Estimates, from a fitted model

Columns: ML-estimated volume per atom [Å³ per atom]; ML-estimated formation enthalpy [eV per atom]; ML-estimated thermal conductivity [W/(m K)]; ML-estimated bulk modulus [GPa]
Ni10Sn3 12.76 -0.23 48 170
Co4LaP12 14.35 -0.60 9 150
H8N6NiO2S2 10.16 -0.17 2.0 18
Ni5P2Zn2 11.90 -0.51 7.9 160
TbCd4Al3O10 12.29 -2.53 2.4 150
Yb0.2Ca0.8ZnSn 23.7 -0.52 6.6 51
monoclinic Ge2RhTb2 [C2/m, No. 12] 20.4 -0.99 7.9 100
AlHSnSr 22.6 -0.49 3.9 40
AgBi2LiMo4O16 13.41 -1.76 1.2 74
CuEuNdSe3 24.8 -1.76 1.3 50
MnAg8Sb2N4S4 17.80 0.03 0.72 66
AlGeHMg 16.74 -0.19 5.5 51
ZnSi10O8 [P4/nnc] 16.13 -1.72 6.3 71
SSe2Yb2 24.1 -1.99 1.8 71
AgBi3Te5 32.0 -0.18 0.8 38
Ba2HoWO6 14.76 -3.12 2.8 150
ClGdMoO4 17.37 -2.65 2.7 62
NbRb3Se4 35.8 -1.26 0.79 16
AsBaNaS3 26.3 -1.29 0.8 27
K0.2Cu3.8Mo5O17 12.67 -1.66 2.1 65
As2NiO2 14.87 -0.96 6.2 73
BaCo2O6Y 11.41 -2.26 5.0 150
F10LiY3 12.25 -4.25 3.0 90
Mn14Si5S24 19.66 -0.99 2.2 62
As2RhZn 17.08 -0.40 7.1 110
SrRe2O8 16.29 -2.04 2.0 29
NH5FeAs3O10 11.22 -1.18 1.7 41
FHK2O7S2 14.33 -1.90 1.0 24
F2Mn2O3Se 13.27 -1.97 1.8 68
O6Sb3SnTl 17.74 -1.40 1.6 37
AsGe2H2I3 27.3 -0.14 1.3 15
Ca2InNbS6 21.6 -1.50 1.1 62